Predictions of a model fitted to DFT for known or invented materials (not first-principles results)

ML-r²SCAN run on Tl3TaO4 (Imm2), neutral missing O atom, at the O-rich extreme finished: defect formation enthalpy ΔHf = 4.54 eV